- amorphous S-Ga-Ge (17 at.% Ga and 16 at.% Ge, balance S): an ML model of a learned potential mass density (ρ) 2.76 g/cm^3
- amorphous Si60Mg32Al8 oxide: an ML model of a learned potential mass density (ρ) 2.47 g/cm^3
- amorphous Ga34Al14Sb7Te18Se27: an ML model of a learned potential mass density (ρ) 4.70 g/cm^3
- amorphous SiTaON (24.6 at.% Si, 10.1 at.% Ta, 47 at.% O and 18.3 at.% N): an ML model of a learned potential mass density (ρ) 4.09 g/cm^3
- amorphous Si86Sc14 oxynitride with 35% N: an ML model of a learned potential mass density (ρ) 2.72 g/cm^3
- amorphous Se-As-Ga-Te (30 at.% As, 20 at.% Ga and 19 at.% Te, balance Se): an ML model of a learned potential mass density (ρ) 4.81 g/cm^3
- amorphous Te-As-Sb-Se-Ge (26 at.% As, 14 at.% Sb, 6 at.% Se and 5 at.% Ge, balance Te): an ML model of a learned potential mass density (ρ) 5.46 g/cm^3
- amorphous SiAlTaON (20.5 at.% Si, 15.5 at.% Al, 2.7 at.% Ta, 41.7 at.% O and 19.6 at.% N): an ML model of a learned potential mass density (ρ) 3.22 g/cm^3
- amorphous AlSiTaON (23.4 at.% Al, 12.7 at.% Si, 3.6 at.% Ta, 42.2 at.% O and 18.1 at.% N): an ML model of a learned potential mass density (ρ) 3.50 g/cm^3
- amorphous yttrium silicon calcium oxide (Si/(Y+Si+Ca) = 0.4, Ca/(Y+Si+Ca) = 0.02): an ML model of a learned potential mass density (ρ) 4.16 g/cm^3
- amorphous Si25Ga19Te56: an ML model of a learned potential mass density (ρ) 4.49 g/cm^3
- amorphous As-Ge-Sb (34 at.% Ge and 24 at.% Sb, balance As): an ML model of a learned potential mass density (ρ) 5.22 g/cm^3